Output of a DFT surrogate for materials that may not exist (not first-principles results)

According to ML-r2SCAN, Ti4MgAu3 (P63/mmc) has a bulk modulus B of 126 GPa.